Output of a DFT surrogate for materials that may not exist

At the ML-r2SCAN+rVV10 level, AgBi$_2$O$_3$Cl (P2$_1$/m) shows a vibrational Helmholtz free energy at 200 K of 15.1 meV per atom.
According to ML-r2SCAN+rVV10, TlP (P2$_1$2$_1$2$_1$) has a vibrational Helmholtz free energy at 200 K of -8.6 meV per atom.
According to ML-r2SCAN, Y$_3$NO$_3$ (Pnma) has a vibrational Helmholtz free energy at 200 K of 46.8 meV per atom.
At the ML-r2SCAN+rVV10 level, Ca$_9$Ga$_4$Te$_6$Se$_6$O$_3$ (P1) shows a vibrational Helmholtz free energy at 200 K of 5.1 meV per atom.